Calculated results with some random noise added

{"formula": "baddeleyite (ZrO₂)", "case": "Mg-Mg pair (MgZr–MgZr)", "xc": "approximate HSE06", "remark": "the host may rearrange around Mg_Zr–Mg_Zr(-1)", "(-1/-2) thermodynamic transition level above the valence band edge [eV]": 2.19}
{"formula": "2H-MoS2", "sg": "P63/mmc", "case": "P on S's site next to a vacancy of Mo", "xc": "approximate HSE06", "remark": "P_S–v_Mo(+1) can rearrange into a lower defect; P_S–v_Mo(0) can rearrange into a lower defect; P_S–v_Mo can rearrange into a lower defect; at or just beyond a band edge in HSE06", "(+1/0) thermodynamic transition level above the valence band edge [eV]": -0.54}
{"formula": "β-Ga₂O₃", "sg": "C2/m, monoclinic", "case": "Zn-Li pair (ZnGa–LiGa)", "xc": "approximate HSE06", "(-1/-2) thermodynamic transition level above the valence band edge [eV]": 1.41}
{"formula": "w-AlN", "case": "Zn-Zn pair (ZnAl–ZnAl)", "xc": "approximate HSE06", "(-1/-2) thermodynamic transition level above the valence band edge [eV]": 1.27}